Estimates, from a fitted model

# ML-estimated polycrystalline bulk modulus [GPa]
NH4P4O6Br (P6/mmm) 19
In(NO3)3 14
CrSbRh 120
intermetallic V0.97In1.9Sn0.1 80
CdCS3 34
GdSbO3 79
Na3FeP2 (sodium iron phosphide) 34
Ho4Os 64
intermetallic Ru3Ga 250
BaTeS4 (Cmcm) 24
As5S4 9
intermetallic Al10Ni2Nb 110
BSbO4 80
Rb3GaH6 (rubidium gallium hydride) 13
intermetallic ScInPd2 120
Ba2SrIn2O6 (barium strontium indium oxide) 100
Co2Ir2S7 (cobalt iridium sulfide) 120
N2Mn3AlO8 78
ZrTiNb6O19 150
Mn0.89Fe0.11CoGe 130
Ti1.33Fe1.67O4 (titanium iron oxide) 160
BaMg2AlN3 (barium magnesium aluminum nitride) 100
Nb0.4Mo0.6B2 (niobium molybdenum boride) 290
GdCuO3 (gadolinium copper oxide) 160